Output of a DFT surrogate for materials that may not exist (not simulated directly).

Crystal  Symmetry  Case  Method  Remark  Result
a-Si₀.₆Tb₀.₄O₁.₈ on 4H-SiC  -  -  ML-r2SCAN with hybrid band edges  a learned potential made the glass; this method failed a lab check; 4f levels left out  electron barrier 1.9 eV
CuPd(110) on CaO(110) (rock salt structure)  -  -  ML-r2SCAN+rVV10 with HSE06 band edges  -  electron barrier 2.6 eV
Al0.125Ga0.875P/AlAs0.25Sb0.75 on GaSb(001)  -  -  ML-HSE06 + SOC  this method failed a lab check  electron barrier from the first layer into the second 0.9 eV
HfMn₂Sb₃  P2₁/m  -  ML-HSE06  -  predicted band gap 0.0 eV
(Li,Ta)Ox-inserted amorphous SiO₂/HfO₂ (inserted cations: 50% Li, 50% Ta)  -  -  ML-r2SCAN  a learned potential made the glass; this method failed a lab check; the HfO2 is largely crystalline  threshold shift -0.63 V
amorphous 44.2HfO2·27.6TiO2·10.5Al2O3·17.7SiO2  -  -  ML-r2SCAN with HSE06's shift  a learned potential made the glass; this method failed a lab check  predicted Tauc gap 4.4 eV
ScTi2Pd12Se2  Pmmn  -  ML-r2SCAN  -  phonon-limited resistivity at 300 K 47 μΩ cm
GeC₆  R3̄m  -  ML-r2SCAN  -  predicted band gap 0.0 eV
GaHf₄GeC₂  P6̄m2  (101̄0) surface  ML-RPBE  -  adsorption energy of O by RPBE -1.8 eV
(Th,P)Ox-inserted amorphous SiO₂/HfO₂ (inserted cations: 75% Th, 25% P)  -  -  ML-r2SCAN  a learned potential made the glass; this method failed a lab check; the HfO2 is largely crystalline  threshold shift -0.41 V
InLa₃Po₆  Cmc2₁  -  ML-r2SCAN  -  shear modulus 15 GPa
Ba₃Fr₄Te₈  C2/c  -  ML-r2SCAN+rVV10  -  shear modulus 9 GPa
Al₃Sc(111) on a LaScO₃(010) (orthorhombic perovskite structure) substrate  -  -  ML-r2SCAN+rVV10  this method failed a lab check  work of separation 1.5 J/m²
K2CdO2  Pbcn  Cl on O's site, in the growth that favours it most  ML-r2SCAN with HSE06 band edges  further charges may be stable  formation energy with Fermi level in mid gap 1.0 eV
potassium tetraamidozincate  P2₁/c  -  ML-r2SCAN  -  predicted band gap 2.8 eV
ZnCdO2  C2/m  (11-1) surface  ML-r2SCAN  -  surface energy 0.7 J/m²
TaAl3 on c-BN(001)  -  -  ML-r2SCAN  -  interface energy 3.2 J/m²
TiN(001) on a LaAlO₃(101̄4) (rhombohedral perovskite structure) substrate  -  -  ML-r2SCAN+rVV10  this method failed a lab check  work of separation 1.1 J/m²
AmCrO₆  Fd3̄m  -  an ML model of an optimally tuned hybrid with spin-orbit coupling  -  predicted band gap 2.5 eV
Hf(0001) on a V₂C(111) (ζ-Fe2N structure) substrate  -  -  ML-r2SCAN+rVV10  this method failed a lab check  work of separation 4.2 J/m²
Hf₂CN  Fd3̄m  -  ML-HSE06  -  predicted band gap 0.0 eV
(Gd,Sn)Ox-inserted amorphous SiO₂/HfO₂ (inserted cations: 75% Gd, 25% Sn)  -  -  ML-r2SCAN  a learned potential made the glass; this method failed a lab check; the HfO2 is largely crystalline  threshold shift -0.36 V
Ta₆₉Ti₁₈Ni₁₃ glass  -  -  ML-r2SCAN  a learned potential made the glass  formation energy 0.1 eV/atom
C₁₂H₃₆AlF₃O₆Se₆  R3̄  -  ML-r2SCAN+rVV10  -  electron effective mass 2.5 electron masses